Estimated by a model fitted to DFT

## film of tetragonal Ta2Si (211) on cubic CsH (100)
estimated r2SCAN+rVV10 results
remark: this method failed a lab check: work of separation
ideal work of separation: 1 J/m2